Properties predicted by machine learning for materials that may not exist (not first-principles results):

According to ML-r2SCAN+rVV10 with HSE06 band edges, the point defect C_P in CdOPSc in R3m (growth conditions giving the lowest defect formation energy) (remark: further charges may be stable) has an E_form (EF at midgap) of 2.1 eV.

According to an ML model of a learned potential, non-crystalline Si₀.₅₈Sc₀.₄₂O₀.₉₅N₀.₅₆ has a dens. of 3.2 g/cm³.

According to ML-r2SCAN, AgOZr₂ in Cmcm has a ħω_p of 3.1 eV.

According to ML-r2SCAN+rVV10, TiBrCl3 in Cc has an average electron effective mass of 12 m_0.

At the ML-r2SCAN level, AlAs₅CdMgSi₂ in P2₁ shows a r2SCAN high-frequency relative permittivity of 10.

At the ML-r2SCAN level, Bi₅Nb₄Ti₁₅ in R3̄c shows a shear modulus of 46 GPa.

According to ML-r2SCAN+rVV10 with HSE06 band edges, Se on Zn's site in CdZnSe2 in R3m (remark: further charges may be stable) has an E(0/+1) - E_VBM of 0.4 eV.

According to ML-r2SCAN, a (0001) slab of LaNi in R3̄m has a H adsorption energy (r2SCAN) of -0.7 eV.

At the ML-r2SCAN+rVV10 level, Ag₂GeO₃(001) with a Ba₂In₂O₅(100) overlayer (remark: this method failed a lab check) shows an ideal work of separation of 2.2 J m-2.

According to an ML model of a learned potential, amorphous Ge27Ga8As4Se27Te34 has a dens. of 4.9 g/cm³.

At the ML-RPBE level, the (10-10) surface of CoIr in P-6m2 shows a H adsorption energy (RPBE) of -0.5 eV.

According to ML-r2SCAN+rVV10, Zn13Cd12Ga4Cu3Ni9 in Pm has a ħω_p of 5.1 eV.

According to ML-r2SCAN+rVV10, dilute-limit Ag incorporation in Sb in C2/m has a ΔH_sol (elemental solute reference) of 0.7 eV.

At the ML-r2SCAN with HSE06 band edges level, the Nb₅Si₃–InAlAs₂(110) interface (remark: this method failed a lab check) shows an Ec − EF at the interface of 0.4 eV.

At the ML-r2SCAN level, SbSe₄Y in P2₁/c (remark: without LO-TO splitting) shows a top zone-centre optical mode of 234 cm^-1.

At the ML-r2SCAN+rVV10 level, As₂CaLa₂Se in P3m1 shows a shear modulus of 38 GPa.

According to ML-r2SCAN, from the Fermi surface, Al₆ScTi in Fm3̄m has a mean free-carrier plasma frequency ωpl of 5.0 eV.

At the ML-r2SCAN level, non-crystalline Cu₆₄N₃₆ (at.%) (remark: a learned potential made the glass; the modulus is about 15% above a fully relaxed glass's) shows a tensile modulus of 60 GPa.

At the ML-r2SCAN+rVV10 level, non-crystalline Hf₀.₇₃Si₀.₁₄La₀.₁₃O₀.₆₃N₀.₈₇ (remark: a learned potential made the glass) shows a formation energy E_f of -2.4 eV per atom.

According to ML-r2SCAN+rVV10, Au₇Bi₃₂Cu₁₆RhTh₂₄ in P4̄m2 has an estimated energy gap of 0.0 eV.

At the ML-r2SCAN with hybrid band edges level, the Be₀.₉Zr₀.₁O₁.₃₃N₀.₁₅–GaN interface (remark: a learned potential made the glass; this method failed a lab check) shows a barrier height for electrons going from GaN to Be₀.₉Zr₀.₁O₁.₃₃N₀.₁₅ of 2.4 eV.

At the ML-HSE06 level, non-crystalline Si₀.₆₁La₀.₃₄Mg₀.₀₅O₁.₁N₀.₄₅ (remark: a learned potential made the glass) shows an estimated bandgap energy with band tails included of 4.4 eV.

According to ML-r2SCAN+rVV10, AcF₃ in P6₃/m has a formation energy from the elements of -3.9 eV per atom.

At the ML-DD-RSH-CAM level, the point defect Mg_In in ordered In₀.₂₅Al₀.₇₅N in Cm (remark: further charges may be stable) shows an E(−1/0) - E_VBM of 1.0 eV.